A fitted model's guesses for materials that may not exist:

AgMg(110)/tetragonal zirconia-structured ZrO2(001)
functional: ML-r²SCAN+rVV10
remark: this method failed a lab check
work of separation: 1.14 J/m²

Al(001)/TiC(001)
functional: ML-r²SCAN+rVV10
remark: this method failed a lab check
work of separation: 2.18 J/m²

Sr(001)/Si-terminated W5Si3(110)
functional: ML-r²SCAN+rVV10
remark: this method failed a lab check
work of separation: 1.83 J/m²

Cu(001)/BaWO4(101)
functional: ML-r²SCAN+rVV10
remark: this method failed a lab check
work of separation: 0.53 J/m²

Pb(001)/Zr-terminated Zr2SnC(0001)
functional: ML-r²SCAN+rVV10
remark: this method failed a lab check
work of separation: 2.57 J/m²

NiAl(110)/Mo2C(111)
functional: ML-r²SCAN+rVV10
remark: this method failed a lab check
work of separation: 3.02 J/m²

K(110) on LaAlO3(10−14) (rhombohedral perovskite structure)
functional: ML-r²SCAN+rVV10
remark: this method failed a lab check
work of separation: 0.47 J/m²

Au(111)/YPO4(100)
functional: ML-r²SCAN+rVV10
remark: this method failed a lab check
work of separation: 0.59 J/m²

Ir(111) on Hf-ended SrHfO3(101) (orthorhombic perovskite structure)
functional: ML-r²SCAN+rVV10
remark: this method failed a lab check
work of separation: 1.58 J/m²

Sn(100)/Pt2Si(112)
functional: ML-r²SCAN+rVV10
remark: this method failed a lab check
work of separation: 1.93 J/m²

Ca(001) on VC(001) (rock salt structure)
functional: ML-r²SCAN+rVV10
remark: this method failed a lab check
work of separation: 1.68 J/m²

Ru(0001)/SrSnO3(001)
functional: ML-r²SCAN+rVV10
remark: this method failed a lab check
work of separation: 2.24 J/m²

Co(0001)/Ti2N(111)
functional: ML-r²SCAN+rVV10
remark: this method failed a lab check
work of separation: 3.45 J/m²

Ag(111)/LiAlO2(100)
functional: ML-r²SCAN+rVV10
remark: this method failed a lab check
work of separation: 0.48 J/m²

Cr(110)/CaZrO3(001)
functional: ML-r²SCAN+rVV10
remark: this method failed a lab check
work of separation: 2.06 J/m²

CuZn(110) on Ti2N(110) (anti-rutile structure)
functional: ML-r²SCAN+rVV10
remark: this method failed a lab check
work of separation: 3.02 J/m²

Rh(111)/VC(110)
functional: ML-r²SCAN+rVV10
remark: this method failed a lab check
work of separation: 5.19 J/m²

Cr(110)/Y2O3(110)
functional: ML-r²SCAN+rVV10
remark: this method failed a lab check
work of separation: 1.62 J/m²

NiAl(110)/Si2N2O(110)
functional: ML-r²SCAN+rVV10
remark: this method failed a lab check
work of separation: 1.73 J/m²

CoAl(110)/LiTaO3(10−10)
functional: ML-r²SCAN+rVV10
remark: this method failed a lab check
work of separation: 1.23 J/m²

Bi(0001) on ScPO4(100) (zircon structure)
functional: ML-r²SCAN+rVV10
remark: this method failed a lab check
work of separation: 0.30 J/m²

Os(0001)/V-terminated V3Si(001)
functional: ML-r²SCAN+rVV10
remark: this method failed a lab check
work of separation: 5.20 J/m²

Au(111) on Co-ended CoSi(111) (FeSi structure)
functional: ML-r²SCAN+rVV10
remark: this method failed a lab check
work of separation: 2.52 J/m²

Ca(111)/MoSi-terminated Mo3Si(001)
functional: ML-r²SCAN+rVV10
remark: this method failed a lab check
work of separation: 2.27 J/m²

Ir(001) on WSi2(110) (molybdenum disilicide structure)
functional: ML-r²SCAN+rVV10
remark: this method failed a lab check
work of separation: 5.60 J/m²

Cu(111)/PbWO4(101)
functional: ML-r²SCAN+rVV10
remark: this method failed a lab check
work of separation: 0.61 J/m²

Re(0001)/B-terminated TaB2(0001)
functional: ML-r²SCAN+rVV10
remark: this method failed a lab check
work of separation: 4.67 J/m²

TiAl(101) on ZrC(001) (rock salt structure)
functional: ML-r²SCAN+rVV10
remark: this method failed a lab check
work of separation: 2.63 J/m²

Tl(0001)/tetragonal zirconia-structured HfO2(001)
functional: ML-r²SCAN+rVV10
remark: this method failed a lab check
work of separation: 0.43 J/m²

Bi(0001)/Ta-terminated Ta2N(0001)
functional: ML-r²SCAN+rVV10
remark: this method failed a lab check
work of separation: 1.98 J/m²

Ru(0001) on BaO-ended BaTiO3(001) (cubic perovskite structure)
functional: ML-r²SCAN+rVV10
remark: this method failed a lab check
work of separation: 0.68 J/m²

Zn(0001)/graphite-structured C(0001)
functional: ML-r²SCAN+rVV10
remark: this method failed a lab check
work of separation: 0.40 J/m²